Output of a DFT surrogate for real and hypothetical materials

With ML-DFT-r2SCAN, we obtain for YIr₃Cu₂ (P6/mmm, hexagonal) an E_coh with spin-orbit coupling of 5.57 eV atom⁻¹.
With ML-r2SCAN+rVV10, we obtain for TaNbW₂S₈ (Pmm2, orthorhombic) an E_coh with spin-orbit coupling of 5.66 eV atom⁻¹.
Calculations on Hf7Zr3Co2Ru2Au2 (R3m) with ML-DFT-r2SCAN yield an E_coh with spin-orbit coupling of 5.89 eV atom⁻¹.
With ML-DFT-r2SCAN, we obtain for PdYTe (Pca21) an E_coh with spin-orbit coupling of 4.59 eV atom⁻¹.
With ML-DFT-r2SCAN, we obtain for La₁₂Ni₆Sn (P4₂/mnm, tetragonal) an E_coh with spin-orbit coupling of 4.32 eV atom⁻¹.
Calculations on Ca₂MgSb₂ (Ibam, orthorhombic) with ML-r2SCAN+rVV10 yield an E_coh with spin-orbit coupling of 3.36 eV atom⁻¹.
With ML-DFT-r2SCAN, we obtain for Mg₂HfCo₉ (R3̄m, rhombohedral) an E_coh with spin-orbit coupling of 4.31 eV atom⁻¹.
Calculations on V₆Zn₄Pt₇Au₃ (Cmcm, orthorhombic) with ML-DFT-r2SCAN yield an E_coh with spin-orbit coupling of 4.48 eV atom⁻¹.
With ML-DFT-r2SCAN, we obtain for TaCoNi (Imma, orthorhombic) an E_coh with spin-orbit coupling of 5.75 eV atom⁻¹.
Calculations on BaMn₆In₂Ag₄Sb₁₂ (R3̄m, rhombohedral) with ML-DFT-r2SCAN yield an E_coh with spin-orbit coupling of 2.87 eV atom⁻¹.
With ML-DFT-r2SCAN, we obtain for Nd₅S₄ (Pnma, orthorhombic) an E_coh with spin-orbit coupling of 5.53 eV atom⁻¹.
With ML-DFT-r2SCAN, we obtain for Ni₆AgSn₄SbPd₂ (P4mm, tetragonal) an E_coh with spin-orbit coupling of 3.98 eV atom⁻¹.
With ML-r2SCAN+rVV10, we obtain for Na₅Te₂Cl (I4/mcm, tetragonal) an E_coh with spin-orbit coupling of 2.68 eV atom⁻¹.
With ML-r2SCAN+rVV10, we obtain for Bi₂SbP (R3m, rhombohedral) an E_coh with spin-orbit coupling of 2.51 eV atom⁻¹.
With ML-DFT-r2SCAN, we obtain for Sr₂₄B₃Ir₄Pt₆ (P3, trigonal) an E_coh with spin-orbit coupling of 3.59 eV atom⁻¹.
With ML-DFT-r2SCAN, we obtain for La₃Zn₂Ni₆Pt₂Au₄ (R3̄m, rhombohedral) an E_coh with spin-orbit coupling of 4.38 eV atom⁻¹.
Calculations on La₄Sc₄In₆SiPt₉ (C2/m, monoclinic) with ML-DFT-r2SCAN yield an E_coh with spin-orbit coupling of 5.04 eV atom⁻¹.
Calculations on Rb₂SnO₂ (P2₁2₁2₁, orthorhombic) with ML-DFT-r2SCAN yield an E_coh with spin-orbit coupling of 3.55 eV atom⁻¹.
With ML-DFT-r2SCAN, we obtain for Na₂PtH₂F₈ (C2/m, monoclinic) an E_coh with spin-orbit coupling of 3.58 eV atom⁻¹.
With ML-DFT-r2SCAN, we obtain for Co₃Mn₈Rh (P3m1, trigonal) an E_coh with spin-orbit coupling of 3.71 eV atom⁻¹.
With ML-DFT-r2SCAN, we obtain for CaZrNi₂As₂ (P6₃/mmc, hexagonal) an E_coh with spin-orbit coupling of 4.76 eV atom⁻¹.
With ML-DFT-r2SCAN, we obtain for Y₂IrPt₄Sn₃ (P4̄m2, tetragonal) an E_coh with spin-orbit coupling of 5.16 eV atom⁻¹.
Calculations on BaAu6Zn (P4/mmm) with ML-DFT-r2SCAN yield an E_coh with spin-orbit coupling of 3.48 eV atom⁻¹.
With ML-DFT-r2SCAN, we obtain for Zn₅CdGa₆ (I4mm, tetragonal) an E_coh with spin-orbit coupling of 2.03 eV atom⁻¹.